A machine-learned model estimated all of the following values to approximate the stated functional; they are not calculations or measurements. Some random noise has been added.

With the surrogate HSE06 functional, the neutral-pair binding energy for germanium with the Zr-on-Ge substitution sitting right next to W at an interstitial site works out to 2.3 eV.
Using surrogate r2SCAN, we find that the relaxed work of adhesion for the Rh(111)/baddeleyite-type ZrO2(-111) junction incorporating Cl at 9.8 atoms per nm² (remark: not checked against measurements) is 0.3 J/m².
Within surrogate HSE06, the defect-defect binding energy for an interstitial Fe atom next to one Co atom in place of a host Si atom in SiGe, ordered as zinc blende (the real alloy is random) (remark: all defects neutral) comes to 1.9 eV.
Checked the surrogate HSE06 neutral-pair binding energy (positive when the pair is more stable than its separate neutral parts) for Ni occupying one W site immediately neighbouring Se at a site normally held by S in bulk 2H-WS2 and got about 0.3 eV.
The relaxed separation work that surrogate r2SCAN+rVV10 assigns to the CuZn(110)/A-type sesquioxide-type La2O3(0001) junction incorporating C at a dose of 1.1e15 cm^-2 (remark: this method failed a lab check: a work of adhesion's change between two substrates) is 0.7 J/m2.
Surrogate HSE06 puts the defect binding energy (pair and separate parts all uncharged, positive means bound) for the nearest-neighbour configuration of a single W atom replacing Ge and substitutional Br on the Si site in SiGe (F-43m) at 1.7 eV.
